InZnAgSe₃ (C222) / ML-HSE06 hybrid DFT / predicted band gap 1.1 eV
TaSn₂YN₄ (I4̄2m) / ML-HSE06 hybrid DFT / predicted band gap 0.9 eV
CaO₂F₂ (C2/m) / ML-HSE06 hybrid DFT / predicted band gap 4.3 eV
Pt₂NiCoSr₄O₁₂ (I4mm) / ML-HSE06 hybrid DFT / predicted band gap 0.0 eV
CdCa₄O₅ (I4) / ML-HSE06 hybrid DFT / predicted band gap 4.3 eV
Ho2CuZr3F20 (P1) / ML-HSE06 hybrid DFT (remark: 4f levels left out) / predicted band gap 4.9 eV
Am₄BrCl₃F₄ (P4/nmm) / ML-HSE06 hybrid DFT / predicted band gap 2.2 eV
Hf₃AlN₂ (P6₃/mmc) / ML-HSE06 hybrid DFT / predicted band gap 0.0 eV